Crystal & Functional & Remark & Result \\
\hline
In$_{0.4375}$Al$_{0.5625}$As$_{0.75}$Sb$_{0.25}$/Hg$_{0.6875}$Mg$_{0.3125}$Se$_{0.8125}$Te$_{0.1875}$ heterojunction (substrate: InP(001)) & ML-HSE06 with spin–orbit coupling & this method failed a lab check & CBO (Hg$_{0.6875}$Mg$_{0.3125}$Se$_{0.8125}$Te$_{0.1875}$ relative to In$_{0.4375}$Al$_{0.5625}$As$_{0.75}$Sb$_{0.25}$) -1.0 eV \\
Al$_{0.1875}$Ga$_{0.8125}$As/Al$_{0.5}$Ga$_{0.5}$As$_{0.6875}$Sb$_{0.3125}$ heterojunction (substrate: GaP(110)) & ML-HSE06 with spin–orbit coupling & this method failed a lab check & CBO (Al$_{0.5}$Ga$_{0.5}$As$_{0.6875}$Sb$_{0.3125}$ relative to Al$_{0.1875}$Ga$_{0.8125}$As) -0.3 eV \\
Zn$_{0.6875}$Cd$_{0.3125}$Se/Al$_{0.25}$Ga$_{0.75}$As$_{0.75}$Sb$_{0.25}$ heterojunction (substrate: Si(110)) & ML-HSE06 with spin–orbit coupling & this method failed a lab check & CBO (Al$_{0.25}$Ga$_{0.75}$As$_{0.75}$Sb$_{0.25}$ relative to Zn$_{0.6875}$Cd$_{0.3125}$Se) 0.2 eV \\
AlAs0.625P0.375/GaP on In0.0625Ga0.9375P(001) & ML-HSE06 with spin–orbit coupling & this method failed a lab check & CBO (GaP relative to AlAs$_{0.625}$P$_{0.375}$) 0.5 eV \\
In$_{0.5}$Al$_{0.3125}$Ga$_{0.1875}$As/Al$_{0.0625}$Ga$_{0.9375}$Sb heterojunction (substrate: InP(001)) & ML-HSE06 with spin–orbit coupling & this method failed a lab check & CBO (Al$_{0.0625}$Ga$_{0.9375}$Sb relative to In$_{0.5}$Al$_{0.3125}$Ga$_{0.1875}$As) 0.6 eV \\
Hg$_{0.25}$Zn$_{0.75}$S$_{0.1875}$Se$_{0.8125}$/Hg$_{0.125}$Zn$_{0.6875}$Cd$_{0.1875}$S heterojunction (substrate: Si$_{0.5}$Ge$_{0.5}$(001)) & ML-HSE06 with spin–orbit coupling & this method failed a lab check & CBO (Hg$_{0.125}$Zn$_{0.6875}$Cd$_{0.1875}$S relative to Hg$_{0.25}$Zn$_{0.75}$S$_{0.1875}$Se$_{0.8125}$) 0.2 eV \\
In$_{0.0625}$Al$_{0.9375}$N/Cd$_{0.0625}$Zn$_{0.9375}$O heterojunction (substrate: Cd$_{0.0625}$Zn$_{0.9375}$O(10$\bar{1}$0)) & ML-HSE06 with spin–orbit coupling & this method failed a lab check & CBO (Cd$_{0.0625}$Zn$_{0.9375}$O relative to In$_{0.0625}$Al$_{0.9375}$N) -1.2 eV \\
Si$_{0.03125}$Ge$_{0.96875}$/MgS$_{0.25}$Se$_{0.75}$ heterojunction (substrate: InP(001)) & ML-HSE06 with spin–orbit coupling & this method failed a lab check & CBO (MgS$_{0.25}$Se$_{0.75}$ relative to Si$_{0.03125}$Ge$_{0.96875}$) 0.7 eV \\
In0.625Ga0.375As0.375P0.625/In0.5Ga0.5As0.375P0.625 on GaAs(001) & ML-HSE06 with spin–orbit coupling & this method failed a lab check & CBO (In$_{0.5}$Ga$_{0.5}$As$_{0.375}$P$_{0.625}$ relative to In$_{0.625}$Ga$_{0.375}$As$_{0.375}$P$_{0.625}$) 0.1 eV \\
CdTe/Hg0.3125Cd0.6875S0.0625Te0.9375 on CdTe(001) & ML-HSE06 with spin–orbit coupling & this method failed a lab check & CBO (Hg$_{0.3125}$Cd$_{0.6875}$S$_{0.0625}$Te$_{0.9375}$ relative to CdTe) -0.5 eV \\
GaAs$_{0.25}$P$_{0.75}$/Al$_{0.875}$Ga$_{0.125}$As$_{0.125}$P$_{0.875}$ heterojunction (substrate: AlAs$_{0.1875}$P$_{0.8125}$(001)) & ML-HSE06 with spin–orbit coupling & this method failed a lab check & CBO (Al$_{0.875}$Ga$_{0.125}$As$_{0.125}$P$_{0.875}$ relative to GaAs$_{0.25}$P$_{0.75}$) -0.5 eV \\
Ge/In$_{0.125}$Al$_{0.875}$P heterojunction (substrate: GaAs(001)) & ML-HSE06 with spin–orbit coupling & this method failed a lab check & CBO (In$_{0.125}$Al$_{0.875}$P relative to Ge) -0.3 eV \\
In$_{0.4375}$Al$_{0.5}$Ga$_{0.0625}$As$_{0.75}$Sb$_{0.25}$/Al$_{0.5625}$Ga$_{0.4375}$Sb heterojunction (substrate: GaSb(110)) & ML-HSE06 with spin–orbit coupling & this method failed a lab check & CBO (Al$_{0.5625}$Ga$_{0.4375}$Sb relative to In$_{0.4375}$Al$_{0.5}$Ga$_{0.0625}$As$_{0.75}$Sb$_{0.25}$) 0.8 eV \\
Zn$_{0.3125}$Cd$_{0.6875}$Se/Hg$_{0.125}$Zn$_{0.125}$Cd$_{0.3125}$Mg$_{0.4375}$Se heterojunction (substrate: InP(001)) & ML-HSE06 with spin–orbit coupling & this method failed a lab check & CBO (Hg$_{0.125}$Zn$_{0.125}$Cd$_{0.3125}$Mg$_{0.4375}$Se relative to Zn$_{0.3125}$Cd$_{0.6875}$Se) 0.2 eV \\
In0.25Al0.75P/Hg0.0625Mg0.9375S on Hg0.3125Mg0.6875S(001) & ML-HSE06 with spin–orbit coupling & this method failed a lab check & CBO (Hg$_{0.0625}$Mg$_{0.9375}$S relative to In$_{0.25}$Al$_{0.75}$P) 0.1 eV \\
GaP/AlP0.5625Sb0.4375 on AlP0.625Sb0.375(001) & ML-HSE06 with spin–orbit coupling & this method failed a lab check & CBO (AlP$_{0.5625}$Sb$_{0.4375}$ relative to GaP) 0.1 eV \\
In$_{0.625}$Al$_{0.375}$P/GaAs$_{0.875}$Sb$_{0.125}$ heterojunction (substrate: InP(001)) & ML-HSE06 with spin–orbit coupling & this method failed a lab check & CBO (GaAs$_{0.875}$Sb$_{0.125}$ relative to In$_{0.625}$Al$_{0.375}$P) -0.6 eV \\
Si$_{0.125}$Ge$_{0.875}$/In$_{0.5625}$Al$_{0.3125}$Ga$_{0.125}$As heterojunction (substrate: GaAs(001)) & ML-HSE06 with spin–orbit coupling & this method failed a lab check & CBO (In$_{0.5625}$Al$_{0.3125}$Ga$_{0.125}$As relative to Si$_{0.125}$Ge$_{0.875}$) -0.1 eV \\
Zn0.375Cd0.625Se/Zn0.5625Cd0.3125Mg0.125S0.3125Se0.4375Te0.25 on InP(001) & ML-HSE06 with spin–orbit coupling & this method failed a lab check & CBO (Zn$_{0.5625}$Cd$_{0.3125}$Mg$_{0.125}$S$_{0.3125}$Se$_{0.4375}$Te$_{0.25}$ relative to Zn$_{0.375}$Cd$_{0.625}$Se) 0.4 eV \\
AlAs/In$_{0.1875}$Al$_{0.8125}$As heterojunction (substrate: GaAs(001)) & ML-HSE06 with spin–orbit coupling & this method failed a lab check & CBO (In$_{0.1875}$Al$_{0.8125}$As relative to AlAs) 0.1 eV \\
In$_{0.0625}$Al$_{0.6875}$Ga$_{0.25}$N/Al$_{0.25}$Ga$_{0.75}$N heterojunction (substrate: AlN(0001)) & ML-HSE06 with spin–orbit coupling & this method failed a lab check & CBO (Al$_{0.25}$Ga$_{0.75}$N relative to In$_{0.0625}$Al$_{0.6875}$Ga$_{0.25}$N) -0.3 eV \\
Al$_{0.3125}$Ga$_{0.6875}$As$_{0.0625}$P$_{0.9375}$/GaAs$_{0.25}$P$_{0.75}$ heterojunction (substrate: GaAs(001)) & ML-HSE06 with spin–orbit coupling & this method failed a lab check & CBO (GaAs$_{0.25}$P$_{0.75}$ relative to Al$_{0.3125}$Ga$_{0.6875}$As$_{0.0625}$P$_{0.9375}$) 0.2 eV \\
ZnSe$_{0.3125}$Te$_{0.6875}$/Al$_{0.5625}$Ga$_{0.4375}$As heterojunction (substrate: InP(001)) & ML-HSE06 with spin–orbit coupling & this method failed a lab check & CBO (Al$_{0.5625}$Ga$_{0.4375}$As relative to ZnSe$_{0.3125}$Te$_{0.6875}$) -0.2 eV \\
GaSb/InAs$_{0.125}$P$_{0.875}$ heterojunction (substrate: GaSb(001)) & ML-HSE06 with spin–orbit coupling & this method failed a lab check & CBO (InAs$_{0.125}$P$_{0.875}$ relative to GaSb) -0.5 eV \\